Estimated by a model fitted to DFT

bct In (101)/orthorhombic KAs (010) by estimated r²SCAN+rVV10 (remark: this method failed a lab check: work of separation) -> W_sep 0.4 J/m^2